Predictions of a model fitted to DFT (not calculations):

Fe₅La₃O₁₂ (I4̄3m, no. 217) by ML-r²SCAN+U → effective hole mass 4.5 m_e
C₁₂H₈ClF₃N₂O₃ (P1̄, no. 2) by ML-r²SCAN+rVV10 → effective hole mass 10.1 m_e
Br₆Cs₂NaSc (Fm3̄m, no. 225) by ML-r²SCAN+rVV10 → effective hole mass 1.75 m_e
C₁₂H₂₂F₃OAs (Cc, no. 9) by ML-r²SCAN+rVV10 → effective hole mass 16.2 m_e